V₃Sb [Cmcm] / ML-r²SCAN / Debye temp. (from avg. phonon frequency) 382 K
La3BiS6 [P321] / ML-r2SCAN+rVV10 / Debye temp. (from avg. phonon frequency) 316 K
In4N2S3 [C2/m] / ML-r²SCAN / Debye temp. (from avg. phonon frequency) 470 K
C₂Te₃ [P3̄1m] / ML-r2SCAN+rVV10 / Debye temp. (from avg. phonon frequency) 605 K
RaAuSF [Cmme] / ML-r²SCAN / Debye temp. (from avg. phonon frequency) 285 K
NiGe₃P₄ [I4̄2m] / ML-r²SCAN / Debye temp. (from avg. phonon frequency) 492 K
NdCoTeO₆ [P312] / ML-r2SCAN+U / Debye temp. (from avg. phonon frequency) 773 K
CuRhTiS4 [Cm] / ML-r²SCAN / Debye temp. (from avg. phonon frequency) 452 K
MgSb₂O₆ [P2₁/c] / ML-r²SCAN / Debye temp. (from avg. phonon frequency) 796 K
Ca₄La₃YCu₄P₈ [P2₁] / ML-r²SCAN / Debye temp. (from avg. phonon frequency) 347 K
CuTl₂SnAs₄ [I4̄2m] / ML-r2SCAN+rVV10 / Debye temp. (from avg. phonon frequency) 247 K
Nb₂IrPdO₈ [P422] / ML-r²SCAN / Debye temp. (from avg. phonon frequency) 713 K